Surrogate-model predictions

crystal	functional	remark	work of separation [J/m²]
1T-PdTe2(0001)/cubic Tl2PtCl6(111) interface	surrogate r2SCAN+rVV10	this method failed a lab check: work of separation	0.36
tetragonal Co2B(110)/trigonal MgI2(0001) interface	surrogate r2SCAN+rVV10	this method failed a lab check: work of separation	0.68
MAX-phase Zr2InN(0001)/orthorhombic Bi2TeO5(100) interface	surrogate r2SCAN+rVV10	this method failed a lab check: work of separation	4.16
kagome CoSn(10-10)/tetragonal Pd4S(001) interface	surrogate r2SCAN+rVV10	-	3.59